{"formula": "Rb2NaAuF6", "sg": "I-4, #82", "xc": "ML-r2SCAN+rVV10", "remark": "without LO-TO splitting", "highest zone-center phonon frequency [cm⁻¹]": 538}